Note: every value here is a machine-learned estimate of the named method's result; none was calculated or measured. Some random noise has been added.

As for Co(0001) bonded to rock salt-type BaO(001) with an amount of Cl equivalent to 1/2 ML in between (remark: this method failed a lab check: a work of adhesion's change between two substrates), the separation energy per unit area (after relaxation, impurity kept on the side that minimizes the energy) with ML-estimated r2SCAN+rVV10 comes out at about 0.8 J/m2.
Estimated relaxed work of separation for CoAl(110) bonded to Co-ended FeSi-type CoSi(111) with B at a dose of 1.2e15 cm^-2 in between (remark: not checked against measurements) (ML-estimated r2SCAN): 2.6 J/m².
For Y(0001) deposited over F at 1.8 atoms per nm² on YF3(010) (β-YF3 structure) (remark: this method failed a lab check: a work of adhesion's change between two substrates), the ML-estimated r2SCAN+rVV10 relaxed work of separation is 0.8 J/m².
Note on the interface between Cu(111) and ZrO2(101) (tetragonal zirconia structure) containing 0.50 ML of H (remark: not checked against measurements): impurity-modified work of separation with ML-estimated r2SCAN is about 0.47 J/m2.
Going by ML-estimated r2SCAN, the relaxed work of separation (impurity left on the energetically preferred surface) for the Mo(110)-on-zircon-type ScPO4(100) interface carrying 1.3e15 atoms/cm² of Cl (remark: not checked against measurements) should be about 0.28 J/m².
According to ML-estimated r2SCAN, the relaxed interfacial work of separation for the Al(001)-on-Al2O3(0001) (corundum structure) interface carrying 6.1e14 Zr atoms per square centimetre (remark: not checked against measurements) equals 1.80 J/m2.
ML-estimated r2SCAN | the TiN(001)/Ti-ended 312 MAX-type Ti3AlC2(0001) junction incorporating 8.2 atoms/nm² of Cl (remark: not checked against measurements) | separation energy per unit area (after relaxation, impurity kept on the side that minimizes the energy) | about 0.3 J/m²
In this work, the film-substrate work of separation (including relaxation, with the impurity remaining on the surface where it is more stable) for bixbyite-type Y2O3(110) covered first with Mn at 0.42 monolayer coverage and then with Mo(110) (remark: not checked against measurements) at the ML-estimated r2SCAN level is 2.3 J/m².
Note that the ML-estimated r2SCAN+rVV10 relaxed separation work (lower of the values for leaving the impurity on the film or on the substrate) for Bi(0001)/B-ended HfB2(0001) (aluminium diboride structure) with H at an areal density of 10.9 nm^-2 between film and substrate (remark: this method has passed no lab check, and failed one on pairs that react) is 0.32 J/m².
For the W(110)-on-LaOBr(001) (matlockite structure) interface carrying P impurities at 1.0e15 cm⁻² (remark: not checked against measurements), ML-estimated r2SCAN gives the relaxed adhesion energy (work per area to split the interface, minimized over which surface keeps the impurity) as 0.1 J/m².
With the ML-estimated r2SCAN+rVV10 functional, the relaxed film-substrate work of separation for the Rh(111)/MgO(110) (rock salt structure) junction incorporating H at 0.20 monolayer coverage (remark: this method failed a lab check: a work of adhesion's change between two substrates) works out to 2.1 J/m².
The predicted relaxed separation work (lower of the values for leaving the impurity on the film or on the substrate) for Ir(001) bonded to LaAlO3(11-20) (rhombohedral perovskite structure) with O at a dose of 1.2e15 cm^-2 in between (remark: this method failed a lab check: a work of adhesion's change between two substrates), using ML-estimated r2SCAN+rVV10, is 1.07 J/m2.
